Surrogate-model predictions

At the ML-estimated r2SCAN+rVV10 level, Im-3m Fe(110) on P6/mmm NbAu2(11-20) shows an interface separation energy of 4.71 J/m².